These calculated values have been blurred a little, so none is exact.

With exchange and correlation described by approximate r²SCAN, the segregation energy from bulk Al0.25Ga0.75N for S substituting for N at the Al0.25Ga0.75N/GaN(0001) heterointerface (2.85×10¹⁴ per cm²) is about -0.2 eV.
Applied to Li as an interstitial at the interface of Si0.5Ge0.5 on Si(111) (0.65×10¹⁴ per cm²) (remark: the alloy is an ordered stand-in), approximate r²SCAN gives the segregation energy from bulk Si0.5Ge0.5 as about 0.0 eV.
In the case of substitutional Si on the Al or In site at the In0.5Al0.5As/InP(001) heterointerface (1.43×10¹⁴ per cm²), the segregation energy from bulk InP from approximate r²SCAN is 0.02 eV.
Q: What is the approximate r²SCAN segregation energy from bulk Si0.5Ge0.5 for Zn in place of Ge or Si at the interface of Si0.5Ge0.5 on Si(111) (0.65×10¹⁴ per cm²) (remark: the alloy is an ordered stand-in)? A: 0.14 eV.
For an interstitial Br atom at the Si0.5Ge0.5-on-Si(111) interface (1.95×10¹⁴ per cm²) (remark: another sort of site lies lower; the alloy is an ordered stand-in), the segregation energy from bulk Si0.5Ge0.5 at the approximate HSE06 level of theory is 0.03 eV.
System: an interstitial copper atom at the interface of Al0.25Ga0.75As grown on (001)-oriented GaAs (0.78×10¹⁴ per cm²); functional: approximate r²SCAN; segregation energy from bulk GaAs: -0.06 eV.
Checked the approximate r²SCAN segregation energy from bulk In0.5Al0.5As for Cu as an interstitial at the interface of In0.5Al0.5As on InP(001) (1.43×10¹⁴ per cm²) and got -0.02 eV.
The approximate r²SCAN result for the segregation energy from bulk GaAs of Mg in place of Ga or In at the interface of In0.5Ga0.5P on GaAs(001) (0.78×10¹⁴ per cm²) is about -0.15 eV.
Here the segregation energy from bulk GaAs for Cu as an interstitial at the interface of In0.25Ga0.75As on GaAs(001) (1.56×10¹⁴ per cm²) is given by approximate HSE06 as -0.09 eV.
We report the approximate HSE06 dopant segregation energy (interface minus Si bulk) for the Si/Si0.75Ge0.25(001) heterostructure with Mg replacing an interfacial Ge or Si atom (1.66×10¹⁴ per cm²) (remark: the alloy is an ordered stand-in) as about -0.29 eV.
Result for substitutional B on the Ga or In site at the In0.5Ga0.5P/GaAs(001) heterointerface (1.56×10¹⁴ per cm²), approximate r²SCAN level, segregation energy from bulk In0.5Ga0.5P: -0.06 eV.
For a substitutional Te impurity (Ge or Si site) at the Si0.5Ge0.5-on-Si(001) interface (1.69×10¹⁴ per cm²) (remark: the alloy is an ordered stand-in), the dopant segregation energy (interface minus Si bulk) expected from approximate HSE06 is about 0.0 eV.
We consider interstitial bromine at the interface of germanium grown on (110)-oriented silicon (1.59×10¹⁴ per cm²) (remark: another sort of site lies lower), for which the approximate r²SCAN dopant segregation energy (interface minus Si bulk) is about -0.3 eV.
The approximate r²SCAN segregation energy from bulk Al0.5Ga0.5As for an interstitial copper atom at the interface of Al0.5Ga0.5As grown on (001)-oriented GaAs (1.56×10¹⁴ per cm²) is -0.09 eV.
[approximate r²SCAN] The dopant segregation energy (interface minus Ge bulk) for substitutional In on Ge or Si sites at the Ge/Si0.25Ge0.75(001) interface (1.59×10¹⁴ per cm²) (remark: the alloy is an ordered stand-in) is about 0.06 eV.
What does approximate r²SCAN give for the segregation energy from bulk GaAs of an interstitial F atom at the GaAs-on-Ge(001) interface (0.78×10¹⁴ per cm²)? -0.23 eV.
Our approximate r²SCAN estimate of the segregation energy from bulk Si0.75Ge0.25 for the Si/Si0.75Ge0.25(001) heterostructure with Tl replacing an interfacial Ge or Si atom (0.83×10¹⁴ per cm²) (remark: the alloy is an ordered stand-in) is about 0.03 eV.
For substitutional B on the Ga or In site at the In0.5Ga0.5As/InP(001) heterointerface (0.72×10¹⁴ per cm²), the approximate r²SCAN segregation energy from bulk InP is -0.2 eV.
